All values below are estimates from a machine-learned model of what the named method would give, not calculations or measurements. Some random noise has been added.

For a system consisting of a Sr-on-W substitution next to a native W interstitial in 2H-WSe₂, the ML-estimated hybrid DFT (HSE06) binding energy (positive if they attract) (between neutral defects) is 1.6 eV.
The association energy for neutral defects (positive if bound) for a Li_i-Au_Ga pair in monoclinic Ga2O3, according to ML-estimated hybrid DFT (HSE06), is 2.90 eV.
Note that the ML-estimated hybrid DFT (HSE06) Eb (neutral pair from neutral constituents, positive = bound) for a Hfᵢ-Si_Ga pair in cubic gallium arsenide is about 0.16 eV.
The association energy for neutral defects (isolated defects minus complex) for Na on La's site next to interstitial Fe in hexagonal La2O3 (P-3m1), according to ML-estimated hybrid DFT (HSE06), is 5.0 eV.
Modelling an Ag interstitial defect next to a Mo interstitial defect in α-quartz GeO$_2$ (P3$_1$21) with ML-estimated hybrid DFT (HSE06), one finds that the binding energy of the complex (neutral defects, positive means attraction) is -0.1 eV.
If you need the binding energy (positive if they attract) (between neutral defects) for a Se-on-O substitution complexed with interstitial Zr in tetragonal germanium(IV) oxide, ML-estimated hybrid DFT (HSE06) gives -0.1 eV.
Next is the Cr_B–Ptᵢ complex in zincblende BN, where ML-estimated hybrid DFT (HSE06) puts the E_bind for neutral defects (isolated defects minus complex) at about 1.9 eV.
Entry for N on C's site next to S on C's site in C (Fd-3m): ML-estimated hybrid DFT (HSE06) binding energy (positive if they attract) (between neutral defects) = 4.0 eV.
The ML-estimated hybrid DFT (HSE06) number for the pair binding energy for neutral pair from neutral constituents (positive = bound) of the O_F–V_F complex in fluorite calcium fluoride is 3.5 eV.
In the case of a nitrogen–phosphorus defect pair (N_i–P_O) in zircon-type HfSiO4, the binding energy (positive if they attract) (between neutral defects) from ML-estimated hybrid DFT (HSE06) is about 4.2 eV.
For N on O's site next to vanadium on Si's site in α-quartz SiO2 (P3221), the Eb for neutral pair from neutral constituents (> 0 is attractive) at the ML-estimated hybrid DFT (HSE06) level of theory is about 5.5 eV.
System: the silicon–palladium complex (Si$_{Hf}$–Pd$_{Hf}$) in monoclinic HfZrO$_{4}$ (Pc, ordered alloy phase); functional: ML-estimated hybrid DFT (HSE06); complex binding energy for neutral pair from neutral constituents (isolated defects minus complex): 1.29 eV.
The ML-estimated hybrid DFT (HSE06) functional places the binding energy (positive if they attract) (between neutral defects) for platinum replacing calcium adjacent to bromine replacing fluorine (Pt_Ca–Br_F) in cubic CaF₂ at 1.55 eV.
The ML-estimated hybrid DFT (HSE06) number for the association energy (energy released on pairing) for neutral pair from neutral constituents of Fe on Ge's site next to Hf on Ge's site in alpha-quartz GeO2 (P3121) is 1.03 eV.
